GaHf2SbSe6 (C2, monoclinic) was studied in ML-r2SCAN+rVV10 (remark: without LO-TO splitting), where its highest zone-center phonon frequency equals 238 cm-1.